Estimated by a model fitted to DFT

With surrogate r2SCAN+rVV10, we obtain for Pnma PtSi(011) on I-4 ZnAl2Se4(100) (remark: this method failed a lab check: work of separation) a work of separation per unit area of 0.71 J m⁻². With surrogate r2SCAN+rVV10, we obtain for potassium(100) [Im-3m] with a LaRu2(110) [Fd-3m] overlayer a work of separation per unit area of 0.83 J m⁻². With surrogate r2SCAN+rVV10, we obtain for ThRh3(100) [Pm-3m] with a hafnium dihydride (101) [I4/mmm] overlayer a work of separation per unit area of 4.53 J m⁻². Calculations on rubidium sulfide (111) [Fm-3m] with a rubidium selenide (111) [Fm-3m] overlayer with surrogate r2SCAN+rVV10 yield a work of separation per unit area of 0.42 J m⁻². With surrogate r2SCAN+rVV10, we obtain for Pm-3m CsAu(100) on Pnma CaZrO3(001) a work of separation per unit area of 0.66 J m⁻². Calculations on Fm-3m TiC(100) on Pm-3m Ti3InN(100) with surrogate r2SCAN+rVV10 yield a work of separation per unit area of 4.59 J m⁻². Calculations on ZrCoBi(110) [F-43m] with an osmium(10-10) [P6_3/mmc] overlayer with surrogate r2SCAN+rVV10 (remark: this method failed a lab check: work of separation) yield a work of separation per unit area of 3.87 J m⁻². Calculations on potassium(110)/magnesium aluminate (001) with surrogate r2SCAN+rVV10 (remark: this method failed a lab check: a work of adhesion's change between two substrates) yield an interface separation energy of 0.34 J m⁻². Calculations on barium stannate (110) [Pm-3m] with a Pt5Se4(001) [P2_1/c] overlayer with surrogate r2SCAN+rVV10 (remark: this method failed a lab check: work of separation) yield a work of separation per unit area of 0.81 J m⁻². Calculations on P4/nmm CuMnAs(100) on C2/m TaTe2(20-1) with surrogate r2SCAN+rVV10 yield a work of separation per unit area of 0.97 J m⁻². With surrogate r2SCAN+rVV10, we obtain for lanthanum ferrite (100) [Pnma] with a rubidium selenide (110) [Fm-3m] overlayer a work of separation per unit area of 0.7 J m⁻². Calculations on aluminum(111)/C54-type titanium disilicide (010) with surrogate r2SCAN+rVV10 (remark: this method has passed no lab check, and failed one on pairs that react) yield an interface separation energy of 2.33 J m⁻². Calculations on AuSn4(001) [Ccce] with a copper monotelluride (001) [Pmmn] overlayer with surrogate r2SCAN+rVV10 yield a work of separation per unit area of 0.43 J m⁻². Calculations on LuNiSb(100) [F-43m] with a Cu2CdGeTe4(001) [I-42m] overlayer with surrogate r2SCAN+rVV10 yield a work of separation per unit area of 1.62 J m⁻². Calculations on bismuth diselenide (100) [C2/m] with a vanadium aluminum carbide (0001) [P6_3/mmc] overlayer with surrogate r2SCAN+rVV10 (remark: this method failed a lab check: work of separation) yield a work of separation per unit area of 3.45 J m⁻². Calculations on NdSF(001) [P4/nmm] with a molybdenum mononitride (10-10) [P6_3mc] overlayer with surrogate r2SCAN+rVV10 (remark: this method failed a lab check: work of separation) yield a work of separation per unit area of 1.24 J m⁻².